# Surrogate-model predictions for real and hypothetical materials (not simulated directly)

Task: estimate the ML-r²SCAN+U result for FeCaO2F (space group C2/m) (temp. 300 K).
Answer: τ_median of heat-conducting phonons 5.8 ps

Q: What does ML-r²SCAN+U give for Pt4NiTi4Mg7O24 (space group Cm) (temp. 300 K)?
A: The τ_median of heat-conducting phonons is 25.9 ps.

Task: estimate the ML-r2SCAN result for BiO2F (space group Cc) (temp. 300 K).
Answer: τ_median of heat-conducting phonons 7.7 ps

Q: What does ML-r2SCAN give for MgCuInS3 (space group P21/m) (temp. 300 K)?
A: The τ_median of heat-conducting phonons is 8.8 ps.

Q: What does ML-r2SCAN give for Ba9RaCaI3F19 (space group R-3m) (at 300 K)?
A: The τ_median of heat-conducting phonons is 8.2 ps.

Q: What does ML-r²SCAN+rVV10 give for AgSeSO5 (space group C2/c) (temp. 300 K)?
A: The τ_median of heat-conducting phonons is 2.13 ps.

Q: What does ML-r2SCAN give for WAg2O4 (space group C2/m) (temp. 300 K)?
A: The τ_median of heat-conducting phonons is 1.97 ps.

Task: estimate the ML-r2SCAN result for Sr3ZnSi2O8 (space group C2/c) (at 300 K).
Answer: τ_median of heat-conducting phonons 2.18 ps

Q: What does ML-r²SCAN+U give for MoFeScO6 (space group P42nm) (temp. 300 K)?
A: The τ_median of heat-conducting phonons is 3.09 ps.

Task: estimate the ML-r2SCAN result for Na6S2O8BrF (space group Fm-3m) (temp. 300 K).
Answer: τ_median of heat-conducting phonons 2.75 ps

Task: estimate the ML-r2SCAN result for Mg2S2Br3 (space group P-1) (temp. 300 K).
Answer: τ_median of heat-conducting phonons 8.4 ps

Q: What does ML-r2SCAN give for ReNd2O5 (space group P4/n) (temp. 300 K)?
A: The τ_median of heat-conducting phonons is 16.9 ps.